Neural-network predictions for real and hypothetical materials.

Crystal, Symmetry, Method, Hole mass [m_e]
ordered Cs1.5K0.5PaTe3, "C2/m, no. 12", ML-r2SCAN+rVV10, 32.3
Mg6As3P, P-3m1, ML-r2SCAN+rVV10, 0.54
Mo2VTl6Cs2Cl21, "Pna2_1, no. 33", ML-r2SCAN+U+rVV10, 3.8
Na2SnCl4, Fmm2, ML-r2SCAN+rVV10, 0.54